Estimated by a model fitted to DFT

* GeO2 (P42/mnm), interstitially diffusing B with charge +3, rutile: surrogate r2SCAN migration enthalpy 0.9 eV
* CdTe (F-43m), W atom at an interstitial site [+3], zinc-blende: ML-estimated HSE06 migration barrier 1.34 eV
* silicon, one Cl atom in an interstitial position as a nearest neighbour of the Bi_Si substitutional defect: ML-estimated HSE06 charge-neutral pair binding energy 0.58 eV
* zinc-blende GaAs, Se_As substitutional defect directly beside a single Ca atom replacing Ga: estimated HSE06 binding energy in the neutral charge state 2.01 eV
* α-Al2O3 (R-3c), iron replacing an aluminum atom next to a Mg_Al substitution: ML-estimated HSE06 reaction energy gain for Fe_Al(+2) + Mg_Al(0) → Fe_Al–Mg_Al(+2) 0.43 eV
* Hf0.5Zr0.5O2 in hafnia's polar orthorhombic form, with Hf and Zr in alternate (001) planes, substitutional scandium on the hafnium sublattice next to a Fe_i interstitial: surrogate HSE06 (remark: shallow levels aren't counted) E_C − ε(+3/+2) 4.38 eV
* LaAlO3, Ga_i in charge state +1, rhombohedral: surrogate r2SCAN migration energy 1.28 eV
* bulk 2H-WS2, Si atom at an interstitial site in charge state 0: surrogate r2SCAN migration barrier 0.9 eV
* zinc-blende BN, Cu_B substitution beside Be replacing a B atom: ML-HSE06 binding energy (Fermi level at mid-gap) -0.57 eV
* rutile SnO2 (P42/mnm), phosphorus in place of one oxygen atom beside gallium on the tin site: surrogate HSE06 fixed-charge binding energy (q = +2) 2.58 eV
* bulk 2H-MoS2, first-neighbour pair formed by Cu at a site normally held by Mo and the Sn_Mo substitutional defect: estimated HSE06 (remark: shallow levels aren't counted) (0/-1) level measured from the valence band maximum 0.04 eV
* Y2O3, Hf_Y + V_Y complex in charge state -2, bixbyite: surrogate r2SCAN kinetic barrier to long-range diffusion 3.17 eV
* HfO2 (Pca21), N on O's site next to interstitial vanadium (V, which isn't a vacancy): surrogate HSE06 (remark: shallow levels aren't counted) trap level E_t − E_v (2+/1+) 3.11 eV
* InGaZnO4 (P2/m), magnesium replacing an indium atom next to a Sn_Ga substitution, an ordered alloy: ML-estimated HSE06 binding energy (positive if they attract) (Mg_In(-1) + Sn_Ga(+1) → Mg_In–Sn_Ga(0)) 0.36 eV
* zinc-blende ZnS, Ti on Zn's site next to Zr on Zn's site: surrogate HSE06 (remark: shallow levels aren't counted) distance of the +4/+3 level below the conduction band 2.9 eV
* B3 AlAs, Ni on Al's site next to Ti on Al's site: surrogate HSE06 binding energy (positive if they attract) (between neutral defects) 0.79 eV